Estimates, from a fitted model

# ML-estimated elastic modulus E [gigapascals]; ML-estimated point of fusion [K]; ML-estimated shear modulus [GPa]; ML-estimated atomic volume [Å³]; ML-estimated Debye temperature θ_D [K]
TmNO4 is 90 1147 34.6 11.7 368
PdNi₆O₈ is 206 1816 80 9.6 515
Nb0.33Fe0.45Al0.11C0.11 is 265 1814 101 13.0 452
ReGe₂ is 280 1643 115 15.1 423
EuMnGe is 84 1394 36.0 23 252
Ti₀.₄₄Cr₀.₅₆C is 440 2568 184 9.2 878
Zr₀.₉₈Ti₀.₀₂Bi₂ is 98 1345 37.4 26 209
SiNbTaTiZrC₅ is 355 2551 143 11.7 558
BaC is 28.2 1317 10.9 30 162
Ti₀.₉Nb₀.₁C is 469 3146 196 10.6 895
NbZrTaC₄N is 483 3101 204 10.5 707
cubic LaSb₃ [Pm-3m, cubic] is 71 1344 26.9 29 205
HoNbSe4 [I41/amd] is 63 1583 24.8 25 220
cubic Rh₀.₉Au₀.₁ [Fm-3m, cubic] is 304 1934 121 14.1 404
Cu₂₃N₆ is 119 1245 45.7 12.9 308
cobalt(II) telluride (CoTe) is 113 1293 43.1 17.9 266
HfZrCN is 439 3469 184 12.2 581
NZn₂ is 124 1153 48.3 12.5 364
MgMn3 is 134 1328 53 14.7 390